Values estimated by a neural network.

ML-r2SCAN+U run on Mo5O14 (P-1) finished: electron effective mass = 1.21 m_0
ML-r²SCAN run on Mo5Eu2Ca6O24 (P-6m2) finished: electron effective mass = 30 m_0
ML-r2SCAN+rVV10 run on Pd4Tl6AlCl12F13 (R-3m) finished: electron effective mass = 1.44 m_0
ML-r²SCAN run on PbAlNaCl3F3 (P-31c) finished: electron effective mass = 0.88 m_0
ML-r2SCAN+rVV10 run on Sn5Cs4S12 (P-1) finished: electron effective mass = 0.58 m_0
ML-r2SCAN+U run on NaCoSnF6 (P-31c) finished: electron effective mass = 20.0 m_0
ML-r2SCAN+U run on MgAs2O4 (P42/mbc) finished: electron effective mass = 0.97 m_0
ML-r²SCAN run on RuRhF6 (P312) finished: electron effective mass = 15.7 m_0
ML-r2SCAN+U run on LiMnAgF6 (C2/m) finished: electron effective mass = 3.6 m_0
ML-r²SCAN run on Al2Si2O7 (P21/c) finished: electron effective mass = 0.46 m_0
ML-r²SCAN run on LuCsH4 (Pnma) finished: electron effective mass = 0.99 m_0
ML-r²SCAN run on Ti2HgSrO6 (P-3m1) finished: electron effective mass = 0.90 m_0
ML-r²SCAN run on Er2Ba3O5I2 (Cmce) finished: electron effective mass = 0.62 m_0
ML-r²SCAN run on AlGa2ScTe6 (R-3m) finished: electron effective mass = 0.39 m_0
ML-r2SCAN+rVV10 run on C6H8N4O6Se2 (C2/c) finished: electron effective mass = 3.8 m_0
ML-r2SCAN+rVV10 run on In2SiTe5 (C2) finished: electron effective mass = 0.40 m_0
ML-r2SCAN+U run on RuInNiLaO6 (P2/c) finished: electron effective mass = 5.1 m_0
ML-r²SCAN run on Ba3HfAl6V2O17 (Cm) finished: electron effective mass = 20.1 m_0
ML-r²SCAN run on lanthanum orthovanadate (P2/c) finished: electron effective mass = 4.1 m_0
ML-r²SCAN run on CsHgCaF6 (C2) finished: electron effective mass = 31 m_0
ML-r2SCAN+U run on Zn2V3O8 (P63mc) finished: electron effective mass = 5.6 m_0
ML-r2SCAN+rVV10 run on CeSrRb2S4 (Cm) finished: electron effective mass = 35 m_0
ML-r2SCAN+U+rVV10 run on GdNb3V4O19 (C2/c) finished: electron effective mass = 1.48 m_0
ML-r²SCAN run on LiCsS12H12 (P1) finished: electron effective mass = 2.27 m_0